- DyTi$_{2}$Ge (space group P4$_{2}$/n, no. 86), (130) slab: ML-r²SCAN+rVV10 work function 3.57 eV
- SeO (space group Ama2): ML-r²SCAN+rVV10 estimated band gap 1.04 eV
- SrCaW$_{2}$O$_{8}$ (space group I$\bar{4}$, no. 82), (312) slab: ML-r2SCAN surface formation energy 0.68 J m-2
- a-Ca$_{0.6}$Si$_{0.4}$O$_{1.4}$ on a GaN substrate: ML-r²SCAN with hybrid band edges (remark: a learned potential made the glass; this method failed a lab check) conduction band lineup (Ca$_{0.6}$Si$_{0.4}$O$_{1.4}$ measured from GaN) 2.45 eV